Estimated by a model fitted to DFT

Crystal & Method & Remark & Work of separation [J/m²] \\
\hline
Zr(0001)/SrVO$_3$(110) interface & estimated r2SCAN+rVV10 & this method has passed no lab check, and failed one on pairs that react & 3.1 \\
marcasite-type CuSe$_2$(001)/cubic PbTe(110) & estimated r2SCAN+rVV10 & this method failed a lab check: work of separation & 0.5 \\
F-43m InP(110) on Cmce Ba2PdF6(100) & estimated r2SCAN+rVV10 & - & 0.88 \\
tetragonal MnIr(110)/cubic ZnSe(111)A & estimated r2SCAN+rVV10 & this method failed a lab check: work of separation & 1.79 \\
Cmcm ZrSi2(021) on Fm-3m GeTe(111) & estimated r2SCAN+rVV10 & this method failed a lab check: work of separation & 0.92 \\
orthorhombic ZrGe$_2$(010)/cubic Co$_2$MnSi(110) & estimated r2SCAN+rVV10 & - & 3.27 \\
rhombohedral Ni$_3$S$_2$(10$\bar{1}$1)/hexagonal WN(0001) & estimated r2SCAN+rVV10 & - & 3.45 \\
Pm-3m RuAl(110) on Pmmn Cu3Al(100) & estimated r2SCAN+rVV10 & - & 3.8 \\